Estimates for ideal, clean interfaces

Calculations on a BaZnOS(010)/RbLuS2(10-14) stack with ML-estimated r2SCAN+rVV10 yield an ideal work of separation (W_sep) of 0.47 J m-2.